| Formula | Functional | Remark | n-type SBH [eV] |
|---|---|---|---|
| mullite-type Bi2Al4O9(010) with a cubic VH2(110) overlayer | ML-r2SCAN+rVV10 with HSE06 band edges | this method failed a lab check | 1.01 |